Estimated by a model fitted to DFT

β-BeO2H2(001)/orthorhombic Ba2PdF6(100)
functional: estimated r2SCAN+rVV10
work of separation: 1.61 J/m²

I4/mcm Mo2B(001) on Pm-3m HoHg(100)
functional: estimated r2SCAN+rVV10
work of separation: 3.58 J/m²

P63/mmc Ru(10-10) on Pnma GeSe(001)
functional: estimated r2SCAN+rVV10
remark: this method failed a lab check: work of separation
work of separation: 2.7 J/m²

Al3Sc(111)–litharge-structured PbO(001) interface
functional: estimated r2SCAN+rVV10
remark: this method failed a lab check: a work of adhesion's change between two substrates
work of separation: 0.52 J/m²

Pb(111)–ilmenite-structured ZnTiO3(10−14) interface
functional: estimated r2SCAN+rVV10
remark: this method failed a lab check: a work of adhesion's change between two substrates
work of separation: 0.53 J/m²

orthorhombic CoB(110)/rhombohedral Sr2NBr(10-14)
functional: estimated r2SCAN+rVV10
remark: this method failed a lab check: work of separation
work of separation: 1.82 J/m²

orthorhombic NiGe(001)/tetragonal GeO2(101)
functional: estimated r2SCAN+rVV10
remark: this method failed a lab check: work of separation
work of separation: 1.21 J/m²

C2/m CoGe(100) on Fm-3m MnSe(100)
functional: estimated r2SCAN+rVV10
remark: this method failed a lab check: work of separation
work of separation: 1.28 J/m²

Al(001)–berlinite-structured GaPO4(01−12) interface
functional: estimated r2SCAN+rVV10
remark: this method failed a lab check: a work of adhesion's change between two substrates
work of separation: 1.17 J/m²

rhombohedral Y2C(0001)/rhombohedral B6As(0001)
functional: estimated r2SCAN+rVV10
remark: this method failed a lab check: work of separation
work of separation: 3.36 J/m²

cubic BAs(111)B/rhombohedral RbErO2(0001)
functional: estimated r2SCAN+rVV10
work of separation: 0.53 J/m²

Fm-3m TaC(100) on R-3m RbLaS2(10-14)
functional: estimated r2SCAN+rVV10
remark: this method failed a lab check: work of separation
work of separation: 0.73 J/m²